Surrogate-model predictions

Within ML-estimated r2SCAN+rVV10, Ce (111)/TaSi₂ (0001) (C40 type) (remark: this method has passed no lab check, and failed one on pairs that react) is found to have a W_sep of 3.26 J m-2.

Within ML-estimated r2SCAN+rVV10, Bi₂Ru₂O₇ (110) grown on Bi₄Ge₃O₁₂ (110) (remark: this method failed a lab check: work of separation) is found to have a W_sep of 1.41 J m-2.

Zr₂Ni (101) grown on CoSn (10-10) was studied in ML-estimated r2SCAN+rVV10, where its W_sep equals 3.43 J m-2.

CuS (0001) grown on YI₃ (0001) was studied in ML-estimated r2SCAN+rVV10 (remark: this method failed a lab check: work of separation), where its W_sep equals 0.32 J m-2.

SrO (100) grown on GeSe (001) was studied in ML-estimated r2SCAN+rVV10, where its W_sep equals 0.89 J m-2.

Within ML-estimated r2SCAN+rVV10, InGaP₂ (100) [zincblende (110)] grown on cubic CdS (110) is found to have a W_sep of 1.44 J m-2.

FePt (100) grown on LiPd (10-10) was studied in ML-estimated r2SCAN+rVV10, where its W_sep equals 3.29 J m-2.

Within ML-estimated r2SCAN+rVV10, Rh (111)/OsB₂ (110) (ruthenium diboride type) (remark: this method has passed no lab check, and failed one on pairs that react) is found to have a W_sep of 4.52 J m-2.

CuAu₃ (110) grown on MnAl (001) was studied in ML-estimated r2SCAN+rVV10, where its W_sep equals 3.32 J m-2.

Within ML-estimated r2SCAN+rVV10, NbP (101) grown on TaAs₂ (20-1) is found to have a W_sep of 2.14 J m-2.

CoSi (111) grown on NbTe₂ (20-1) was studied in ML-estimated r2SCAN+rVV10, where its W_sep equals 2 J m-2.

Within ML-estimated r2SCAN+rVV10, Co₂MnSi (110) grown on Bi₂SiO₅ (100) (remark: this method failed a lab check: work of separation) is found to have a W_sep of 1.75 J m-2.

YPd₃ (100) grown on SrPd₂ (110) was studied in ML-estimated r2SCAN+rVV10, where its W_sep equals 2.65 J m-2.

LaGa₂ (10-11) grown on MgAl₂C₂ (0001) was studied in ML-estimated r2SCAN+rVV10 (remark: this method failed a lab check: work of separation), where its W_sep equals 1.46 J m-2.

Within ML-estimated r2SCAN+rVV10, R-3m RbDyS2(10-14) on P63/mmc CaIn2P2(10-10) is found to have a W_sep of 0.73 J m-2.

Within ML-estimated r2SCAN+rVV10, Ni₃Sn₄ (001) grown on V (100) is found to have a W_sep of 3.15 J m-2.

I4/mcm CuAl2(101) on P21/m In6S7(001) was studied in ML-estimated r2SCAN+rVV10 (remark: this method failed a lab check: work of separation), where its W_sep equals 1.13 J m-2.

LaPd₃ (111) grown on Na₃As (10-10) was studied in ML-estimated r2SCAN+rVV10 (remark: this method failed a lab check: work of separation), where its W_sep equals 0.97 J m-2.

Cu (110) grown on YNbO₄ (010) was studied in ML-estimated r2SCAN+rVV10 (remark: this method failed a lab check: work of separation), where its W_sep equals 0.95 J m-2.

Pnma TiSi(110) on P63/mmc Tc(10-11) was studied in ML-estimated r2SCAN+rVV10, where its W_sep equals 4.43 J m-2.

Within ML-estimated r2SCAN+rVV10, W (110)/Sr-terminated SrSnO₃ (010) (orthorhombic perovskite type) (remark: this method failed a lab check: a work of adhesion's change between two substrates) is found to have a W_sep of 1.35 J m-2.

Mo₃Si (110) grown on PrH₂ (110) was studied in ML-estimated r2SCAN+rVV10, where its W_sep equals 2.8 J m-2.

IrGe₄ (10-11) grown on ZrN (100) was studied in ML-estimated r2SCAN+rVV10, where its W_sep equals 1.94 J m-2.

WN (0001) grown on Sr (10-10) was studied in ML-estimated r2SCAN+rVV10, where its W_sep equals 4.22 J m-2.